Calculated results with some random noise added

Formula & Symmetry & System & Theory & Result \\
\hline
wurtzite AlN & P63mc & single Ga atom replacing Al immediately neighbouring Ti substituting for Al & approximate HSE06 & ε(0/-1) referenced to the valence band edge 4.64 eV \\
Hf0.5Zr0.5O2 in hafnia's polar orthorhombic form, with Hf and Zr in alternate (001) planes & - & W replacing a Hf atom beside Mg at a Hf site & approximate HSE06 & transition level above valence band (+1/0) 0.98 eV \\